| crystal | space group | case | theory | result |
|---|---|---|---|---|
| CaW4O8 | C2/m | - | ML-r²SCAN+U | hole effective mass m_h* 2.35 m0 |
| In2SnO5 | No. 2 | - | ML-r²SCAN+rVV10, averaged at 300 K | mean hole effective mass m_h* 4.2 m0 |
| CaNbO2N | Pmc21 | - | ML-DFT (r2SCAN) | hole effective mass m_h* 1.32 m0 |
| Rb3In3BiAsS6 | No. 2 | carriers: holes | ML-HSE06 with spin-orbit coupling where it matters, averaged at 300 K, over all directions | direction-averaged hole mass from HSE06 2.44 m0 |
| KCa3ZnSbC2O10 | No. 15 | - | ML-DFT (r2SCAN) | hole effective mass m_h* 4.4 m0 |
| Sr2BiTaO6 | No. 12 | - | ML-DFT (r2SCAN) | hole effective mass m_h* 0.60 m0 |
| BeSnH14C6N6 | No. 4 | - | ML-r²SCAN+rVV10, without spin-orbit coupling, averaged at 300 K, over all directions | mean hole effective mass m_h* 3.3 m0 |
| CaN2·4H2O | P-1 | - | ML-r²SCAN+rVV10 | hole effective mass m_h* 7.5 m0 |
| Li4OBr2 | No. 139 | - | ML-DFT (r2SCAN) | hole effective mass m_h* 2.71 m0 |
| CsTlCoS3 | C2/m | - | ML-r²SCAN+rVV10, averaged at 300 K | mean hole effective mass m_h* 3.09 m0 |
| K2Rb3B5Pb5Cl10F20 | No. 115 | - | ML-DFT (r2SCAN) | hole effective mass m_h* 1.86 m0 |
| Cs2Li2TiS4 | No. 132 | - | ML-r²SCAN+rVV10 | hole effective mass m_h* 1.46 m0 |